1. a-SiO2-BaO-La2O3 (28.3 mol% BaO and 8.7 mol% La2O3, balance SiO2): ML-r²SCAN (remark: a learned potential made the glass) static dielectric constant 10
2. a-HfO2-GeO2-Al2O3-SrO (15.7 mol% GeO2, 6.3 mol% SrO and 4.7 mol% Al2O3, balance HfO2): ML-r²SCAN (remark: a learned potential made the glass) static dielectric constant 16
3. amorphous Sb78B22 oxynitride with 31% N: ML-r²SCAN (remark: a learned potential made the glass) static dielectric constant 21
4. a-H11Zr89 (2.099 g/cc): ML-r²SCAN (remark: a learned potential made the glass) static dielectric constant 17